Machine-learning estimates for possibly hypothetical materials (not calculations)

Formula; Space group; Functional; Width of hyperbolic range [eV]
monoclinic Cu5BAsW2C; Pm, #6; ML-r2SCAN; 0.00
orthorhombic ThRhGa2; Pmm2, #25; ML-r2SCAN; 0.00
tetragonal IrPt5Cu2; I4/mmm, #139; ML-r2SCAN; 0.00
KBa2NaCa2Al3; P4/nmm; ML-r2SCAN; 0.00